| compound | symmetry | method | 400–700 nm absorption cross section per volume of a sphere in water in the small-particle limit [μm²/μm³] |
|---|---|---|---|
| FeNi3Si2 | Pmc21 | ML-r2SCAN | 15.3 |